# Learned estimates of DFT results for known or invented materials

Task: estimate the ML-r2SCAN meta-GGA result for the (10-1) face of monoclinic AuBiSb [C2].
Answer: work function 4.33 eV